A fitted model's guesses for possibly hypothetical materials (not first-principles results):

Crystal, Symmetry, Method, Result
AgCu₄Y₅, P4/mmm, ML-r2SCAN, plasma frequency ωp 4.81 eV
Al₁₂BaPt₆, R-3m, ML-r2SCAN, plasma frequency ωp 2.41 eV
Ca2HgP, P42/nmc, ML-r2SCAN, plasma frequency ωp 3.35 eV
C₂Si₂Sr₃, C2/m, ML-r2SCAN, plasma frequency ωp 2.53 eV
CaOTa₂, Cmcm, ML-r2SCAN, plasma frequency ωp 3.52 eV
Sr2MnPt4Sn3, P-4m2, ML-r2SCAN, plasma frequency ωp 3.33 eV
BiCoFe₄RhV₁₅, P-1, ML-r2SCAN, plasma frequency ωp 2.12 eV
Ba₇I₂N₂, C2/m, ML-r2SCAN, plasma frequency ωp 1.27 eV
AsBaFe₂N₂, Pmma, ML-r2SCAN, plasma frequency ωp 1.66 eV
CInMnRh, P-3m1, ML-r2SCAN, plasma frequency ωp 3.35 eV
Pt₈Rh₂Zn, C2, ML-r2SCAN, plasma frequency ωp 3.65 eV
La7Y14Ni2S4, Imm2, ML-r2SCAN, plasma frequency ωp 1.41 eV
Ga2Ge2Ir2PdPt, I-4, ML-r2SCAN, plasma frequency ωp 4.25 eV
Ga₂Sr₂Zn, Immm, ML-r2SCAN, plasma frequency ωp 3.72 eV
CoRhSi₈, I4/mmm, ML-r2SCAN, plasma frequency ωp 4.13 eV
BGa₂Ir₂LaO, P4/nmm, ML-r2SCAN, plasma frequency ωp 3.66 eV
Sc6ZnCo2Cu2Ni, Cm, ML-r2SCAN, unscreened plasma frequency ωp from the r²SCAN functional 3.16 eV
ZnGa2Si4, R-3m, ML-r2SCAN, plasma frequency ωp 3.75 eV
Al₄Ca₂Pt₃Ta, P-4m2, ML-r2SCAN, plasma frequency ωp 3.66 eV
Co₂La₂Ni, Immm, ML-r2SCAN, plasma frequency ωp 2.23 eV
Al₃N₂Ti₇, Cmmm, ML-r2SCAN, plasma frequency ωp 2.29 eV
As₄CaCo₄Cs, P4/mmm, ML-r2SCAN, plasma frequency ωp 3.11 eV
La8Sc4SbAsRh2, P1, ML-r²SCAN+rVV10, plasma frequency ωp 1.37 eV
InNiRhZr, F-43m, ML-r2SCAN, plasma frequency ωp 2.59 eV